{"formula": "Na2Ag2B2O5", "sg": "Cmcm", "case": "(010) surface, from the bulk band edges", "xc": "ML-DFT-r2SCAN", "CBM depth below vacuum [eV]": 2.65}
{"formula": "Mg₃SiO₅", "sg": "P4/nmm, tetragonal", "case": "(001) facet, from the bulk band edges", "xc": "ML-DFT-r2SCAN", "CBM depth below vacuum [eV]": 0.62}
{"formula": "Rb2AgFeF6", "sg": "Fm-3m", "case": "(111) surface, from the bulk band edges", "xc": "ML-DFT-HSE06", "CBM depth below vacuum [eV]": 2.52}
{"formula": "CuCaVO4", "sg": "P21", "case": "(100) surface, from the bulk band edges", "xc": "ML-DFT-HSE06", "CBM depth below vacuum [eV]": 2.78}
{"formula": "ScNiF₆", "sg": "P1̄, triclinic", "case": "(101̄) facet, from the bulk band edges", "xc": "ML-DFT-HSE06", "CBM depth below vacuum [eV]": 7.67}
{"formula": "M'-type TaDyO₄", "case": "(101̄) facet, from the bulk band edges", "xc": "ML-DFT-HSE06", "remark": "4f levels left out", "CBM depth below vacuum [eV]": 2.30}
{"formula": "OsY₆I₁₀", "sg": "P1̄, triclinic", "case": "(001) facet, from the bulk band edges", "xc": "ML-DFT-HSE06", "CBM depth below vacuum [eV]": 3.62}
{"formula": "Tb3MoN5", "sg": "I4/mcm", "case": "(101) surface, from the bulk band edges", "xc": "ML-DFT-HSE06", "remark": "4f levels left out", "CBM depth below vacuum [eV]": 3.24}
{"formula": "CoSb₂Se₄", "sg": "C2/m, monoclinic", "case": "(001) facet, from the bulk band edges", "xc": "ML-r²SCAN+rVV10", "CBM depth below vacuum [eV]": 4.53}
{"formula": "MgNiS2", "sg": "P3", "case": "(0001) surface, from the bulk band edges", "xc": "ML-DFT-r2SCAN", "CBM depth below vacuum [eV]": 5.06}
{"formula": "Ca2Sn3O8", "sg": "C2/m", "case": "(100) surface, from the bulk band edges", "xc": "ML-DFT-r2SCAN", "CBM depth below vacuum [eV]": 1.18}
{"formula": "Ti₃SnO₈", "sg": "P1̄, triclinic", "case": "(001) facet, from the bulk band edges", "xc": "ML-DFT-r2SCAN", "CBM depth below vacuum [eV]": 4.80}
{"formula": "Sr3Mn2O8", "sg": "R-3m", "case": "(10-14) surface, from the bulk band edges", "xc": "ML-DFT-HSE06", "CBM depth below vacuum [eV]": 3.15}
{"formula": "LaPu2F11", "sg": "Ibam", "case": "(001) surface, from the bulk band edges", "xc": "ML-DFT-HSE06", "CBM depth below vacuum [eV]": 6.18}
{"formula": "Li₂BaS₂", "sg": "P3̄m1, trigonal", "case": "(0001) facet, from the bulk band edges", "xc": "ML-DFT-HSE06", "CBM depth below vacuum [eV]": 1.50}
{"formula": "InBiBa₂Se₅", "sg": "Cmc2₁, orthorhombic", "case": "(010) facet, from the bulk band edges", "xc": "ML-DFT-HSE06", "CBM depth below vacuum [eV]": 4.35}
{"formula": "Ga₂BaAsP", "sg": "P1̄, triclinic", "case": "(103̄) facet, from the bulk band edges", "xc": "ML-r²SCAN+rVV10", "CBM depth below vacuum [eV]": 2.85}
{"formula": "AlBiAg₂S₄", "sg": "Pmn2₁, orthorhombic", "case": "(301) facet, from the bulk band edges", "xc": "ML-r²SCAN+rVV10", "CBM depth below vacuum [eV]": 4.33}
{"formula": "Rb3Sc3USe8", "sg": "R-3m", "case": "(01-12) surface, from the bulk band edges", "xc": "ML-DFT-r2SCAN", "CBM depth below vacuum [eV]": 3.32}
{"formula": "Lu₂CaS₄", "sg": "Pnma, orthorhombic", "case": "(100) facet, from the bulk band edges", "xc": "ML-DFT-r2SCAN", "CBM depth below vacuum [eV]": 3.04}
{"formula": "HgAg₂GeS₄", "sg": "I4̄2m, tetragonal", "case": "(110) facet, from the bulk band edges", "xc": "ML-DFT-HSE06", "CBM depth below vacuum [eV]": 5.22}
{"formula": "InP₄N₇", "sg": "Pmn2₁, orthorhombic", "case": "(132) facet, from the bulk band edges", "xc": "ML-DFT-r2SCAN", "CBM depth below vacuum [eV]": 2.64}
{"formula": "Sr₃Ra₆Si₄Ge₂O₂₁", "sg": "R3, rhombohedral", "case": "(101̄4) facet, from the bulk band edges", "xc": "ML-DFT-HSE06", "CBM depth below vacuum [eV]": 0.36}
{"formula": "Ta₂MgBa₃O₉", "sg": "P3̄m1, trigonal", "case": "(011̄1) facet, from the bulk band edges", "xc": "ML-DFT-HSE06", "CBM depth below vacuum [eV]": 1.30}